# Properties predicted by machine learning for real and hypothetical materials (not calculations)

Task: estimate the ML-HSE06 with spin-orbit coupling where it matters, over all directions result for BeCrO4 in I41/amd.
Answer: electron effective mass 1.7 electron masses

Task: estimate the ML-r2SCAN+rVV10 result for CaLa<sub>5</sub>S<sub>8</sub> in I-4, No. 82.
Answer: formation energy -2.5 eV per atom

Task: estimate the ML-DFT (r2SCAN) result for Co<sub>2</sub>MnS<sub>4</sub> in P4<sub>1</sub>22, No. 91.
Answer: predicted band gap 0.0 eV

Q: What does ML-r2SCAN+rVV10 give for BaSn<sub>2</sub>S<sub>3</sub> in C2/c, No. 15?
A: The hole mass is 0.5 m_e.